Surrogate-model predictions

{"formula": "zinc-blende GaP", "sg": "F-43m", "case": "B on Ga's site next to Nb on Ga's site", "xc": "ML-estimated HSE", "pairing energy (energy cost of separating the pair) for B_Ga[0] + Nb_Ga[0] → (B_Ga–Nb_Ga)[0] [eV]": 0.11}